Machine-learning estimates for possibly hypothetical materials (not calculations):

## Mg2HgZn2S5 (I-4m2), Li on Zn's site
ML-r2SCAN+rVV10 with HSE06 band edges results
remark: further charges may be stable
acceptor ionization energy (0/−1): 0.40 eV